In0.5625Al0.4375As0.9375Sb0.0625/Al0.875Ga0.125As0.3125Sb0.6875 on GaSb(001); ML-HSE06 with spin–orbit coupling (remark: this method failed a lab check); conduction-band edge of Al₀.₈₇₅Ga₀.₁₂₅As₀.₃₁₂₅Sb₀.₆₈₇₅ above that of In₀.₅₆₂₅Al₀.₄₃₇₅As₀.₉₃₇₅Sb₀.₀₆₂₅: 0.71 eV
In₀.₉₃₇₅Al₀.₀₆₂₅As₀.₈₇₅Sb₀.₁₂₅/Ga₀.₅₆₂₅In₀.₄₃₇₅Sb interface, strained to In₀.₁₂₅Al₀.₈₇₅Sb (110); ML-HSE06 with spin–orbit coupling (remark: this method failed a lab check); conduction-band edge of In₀.₄₃₇₅Ga₀.₅₆₂₅Sb above that of In₀.₉₃₇₅Al₀.₀₆₂₅As₀.₈₇₅Sb₀.₁₂₅: 0.78 eV